Surrogate-model predictions

With ML-HSE06, we obtain for the boron–iodine complex (B$_{Si}$–I$_{Si}$) in 4H-silicon carbide (remark: shallow levels aren't counted) a transition level above valence band (0/-1) of 2.76 eV.
With ML-estimated HSE06, we obtain for the lithium–oxygen complex (Li$_{i}$–O$_{i}$) in monoclinic hafnia (No. 14) (remark: shallow levels aren't counted) a transition level above valence band (+2/+1) of 0.6 eV.